# ML estimates for real and hypothetical materials (not simulated directly)

Q: What does ML-r2SCAN+rVV10 give for C22H28N2O6 (space group P1)?
A: The modulus of rigidity is 5.9 GPa.

Q: What does ML-r2SCAN+D4 give for BiO(ClO3) (space group Pca2_1, No. 29)?
A: The modulus of rigidity is 26.0 GPa.

Task: estimate the ML-r2SCAN+rVV10 result for AsInTe2 (space group P6_3/mmc, No. 194).
Answer: modulus of rigidity 21.1 GPa

Q: What does ML-r2SCAN give for SiB (space group R-3m, No. 166)?
A: The modulus of rigidity is 101 GPa.

Q: What does ML-r2SCAN give for RuSn2 (space group Fddd)?
A: The modulus of rigidity is 59 GPa.

Task: estimate the ML-r2SCAN result for Sr3YAl3GaSi7 (space group P-3m1, No. 164).
Answer: modulus of rigidity 40.1 GPa

Q: What does ML-r2SCAN give for Sr6Zr2Al2GaAu (space group C2/m, No. 12)?
A: The modulus of rigidity is 16.6 GPa.

Q: What does ML-r2SCAN+rVV10 give for Sr3SnBr4F4 (space group P4mm, No. 99)?
A: The modulus of rigidity is 21.8 GPa.